{"compound": "NaErSe2 (sodium erbium selenide)", "space_group": "R-3m", "system": "erbium self-interstitial", "method": "ML-hybrid DFT (HSE06)", "remark": "further charges may be stable; 4f levels left out", "(+/0) thermodynamic transition level above the valence band edge [eV]": 2.61}
{"compound": "Zn2SnSiN4", "space_group": "Pmn21", "system": "lithium in an interstitial position", "method": "ML-hybrid DFT (HSE06)", "remark": "further charges may be stable", "(+/0) thermodynamic transition level above the valence band edge [eV]": 2.57}
{"compound": "NaYTiO4", "space_group": "Pnma", "system": "Nb on Ti's site", "method": "ML-r²SCAN with HSE06 band edges", "remark": "further charges may be stable", "(+/0) thermodynamic transition level above the valence band edge [eV]": 4.37}
{"compound": "CaCd2P2", "space_group": "P-3m1", "system": "P vacancy", "method": "ML-DD-RSH-CAM", "remark": "further charges may be stable", "(+/0) thermodynamic transition level above the valence band edge [eV]": 1.19}
{"compound": "Mg2Al2Se4S", "space_group": "P3m1", "system": "substitutional rhenium on the aluminum site", "method": "ML-r²SCAN+rVV10 with HSE06 band edges", "remark": "further charges may be stable", "(+/0) thermodynamic transition level above the valence band edge [eV]": 0.68}
{"compound": "NbSeCl3", "space_group": "P2/c", "system": "hydrogen in an interstitial position", "method": "ML-DD-RSH-CAM", "remark": "further charges may be stable", "(+/0) thermodynamic transition level above the valence band edge [eV]": 1.15}
{"compound": "MgMoS4 (magnesium molybdenum sulfide)", "space_group": "C2/m", "system": "substitutional oxygen on the sulfur site", "method": "ML-hybrid DFT (HSE06)", "remark": "further charges may be stable", "(+/0) thermodynamic transition level above the valence band edge [eV]": 0.17}
{"compound": "Be3Ga2As4", "space_group": "C2/c", "system": "As on Ga's site", "method": "ML-r²SCAN with HSE06 band edges", "remark": "further charges may be stable", "(+/0) thermodynamic transition level above the valence band edge [eV]": 0.48}
{"compound": "PaBO4", "space_group": "I41/amd", "system": "Pa on O's site", "method": "ML-r²SCAN with HSE06 band edges", "remark": "further charges may be stable", "(+/0) thermodynamic transition level above the valence band edge [eV]": 3.72}
{"compound": "KAlTe2", "space_group": "I4/mcm", "system": "K vacancy", "method": "ML-hybrid DFT (HSE06)", "remark": "further charges may be stable", "(+/0) thermodynamic transition level above the valence band edge [eV]": 0.01}
{"compound": "cubic diamond (carbon)", "system": "substitutional nitrogen", "method": "ML-DFT (r2SCAN)", "remark": "further charges may be stable", "(+/0) thermodynamic transition level above the valence band edge [eV]": 3.23}
{"compound": "Ca4SiN4", "space_group": "P21/c", "system": "substitutional dysprosium on the calcium site", "method": "ML-hybrid DFT (HSE06)", "remark": "further charges may be stable; 4f levels left out", "(+/0) thermodynamic transition level above the valence band edge [eV]": 2.42}
{"compound": "Ba4SrO5", "space_group": "I4/m", "system": "Si on O's site", "method": "ML-hybrid DFT (HSE06)", "remark": "further charges may be stable", "(+/0) thermodynamic transition level above the valence band edge [eV]": 2.47}
{"compound": "Be2TiSnAs4 (beryllium titanium tin arsenide)", "space_group": "I-4", "system": "substitutional gallium on the beryllium site", "method": "ML-r²SCAN with HSE06 band edges", "remark": "further charges may be stable", "(+/0) thermodynamic transition level above the valence band edge [eV]": 1.20}
{"compound": "olivine-type magnesium thioaluminate", "system": "substitutional vanadium on the magnesium site", "method": "ML-r²SCAN with HSE06 band edges", "remark": "further charges may be stable", "(+/0) thermodynamic transition level above the valence band edge [eV]": 1.88}
{"compound": "Ge2SeS", "space_group": "Pmc21", "system": "selenium vacancy", "method": "ML-r²SCAN+rVV10 with HSE06 band edges", "remark": "further charges may be stable", "(+/0) thermodynamic transition level above the valence band edge [eV]": 0.48}
{"compound": "Ga4GeO8", "space_group": "C2/m", "system": "Si on Ga's site", "method": "ML-hybrid DFT (HSE06)", "remark": "further charges may be stable", "(+/0) thermodynamic transition level above the valence band edge [eV]": 4.30}
{"compound": "Mg7Si4Sb6P2N2", "space_group": "P21/c", "system": "Si vacancy", "method": "ML-hybrid DFT (HSE06)", "remark": "further charges may be stable", "(+/0) thermodynamic transition level above the valence band edge [eV]": 0.30}
{"compound": "TiW2O8 (titanium tungsten oxide)", "space_group": "P213", "system": "substitutional fluorine on the oxygen site", "method": "ML-hybrid DFT (HSE06)", "remark": "further charges may be stable", "(+/0) thermodynamic transition level above the valence band edge [eV]": 3.61}
{"compound": "Ba3InSe4Br", "space_group": "I4/mcm", "system": "substitutional nitrogen on the selenium site", "method": "ML-r²SCAN+rVV10 with HSE06 band edges", "remark": "further charges may be stable", "(+/0) thermodynamic transition level above the valence band edge [eV]": 1.11}
{"compound": "Na5Li5Si2P6", "space_group": "R3m", "system": "silicon-on-lithium antisite", "method": "ML-r²SCAN with HSE06 band edges", "remark": "further charges may be stable", "(+/0) thermodynamic transition level above the valence band edge [eV]": 1.36}
{"compound": "SrO", "space_group": "Fm-3m", "system": "N on O's site", "method": "ML-r²SCAN with HSE06 band edges", "remark": "further charges may be stable", "(+/0) thermodynamic transition level above the valence band edge [eV]": 1.13}
{"compound": "Bi3NbO7 (bismuth niobium oxide)", "space_group": "P-1", "system": "substitutional molybdenum on the niobium site", "method": "ML-hybrid DFT (HSE06)", "remark": "further charges may be stable", "(+/0) thermodynamic transition level above the valence band edge [eV]": 2.16}
{"compound": "alpha-BaHf(PO4)2", "system": "substitutional fluorine on the oxygen site", "method": "ML-r²SCAN with HSE06 band edges", "remark": "further charges may be stable", "(+/0) thermodynamic transition level above the valence band edge [eV]": 4.64}